1. Ca₂CuCr₂F₁₄ (C2/c, #15): ML-r2SCAN+U largest site-resolved magnetic moment 1.76 Bohr magnetons
2. Ba₂RhH₂ (P4/mmm, #123): ML-r2SCAN meta-GGA interband imaginary permittivity ε″ at 3 eV 5.39
3. ZnAg(SO₄)₂ (P-1, #2): ML-r2SCAN meta-GGA single-crystal elastic constant C44 28.9 GPa
4. potassium diselenide (P-62m, #189): ML-r2SCAN+rVV10 shifted to the HSE06 gap refractive index for 589 nm light polarised normal to the c axis 1.81